Output of a DFT surrogate for possibly hypothetical materials (not simulated directly):

ML-r2SCAN predicts that Mg4PdGa3 (space group Cmmm, orthorhombic) has an estimated band gap of 0.00 eV.

ML-r²SCAN+U gives the barium–molybdenum anti-site defect pair in Ba3Mo2O8 (space group R-3m, rhombohedral) (charge: 0) an energy to exchange two nearby atoms of 6.23 eV.